| Compound | Symmetry | System | Functional | Result |
|---|---|---|---|---|
| Mg4Si10Ni5O24F10 | P-42m, tetragonal | (110)-oriented surface | ML-r²SCAN | valence band maximum below the vacuum level 6.41 eV |
| Ba4Ga4Ge12Si7 | P-43n, cubic | temperature: 300 | ML-r²SCAN | average lattice thermal conductivity κL at room temperature without isotope scattering (Boltzmann transport equation, r2SCAN) 3.6 W m-1 K-1 |